Crystal; Symmetry; Theory; Vibrational free energy (298 K) [meV/atom]
Co3Si4O10Cl2; P-1, #2; ML-r²SCAN+U; 58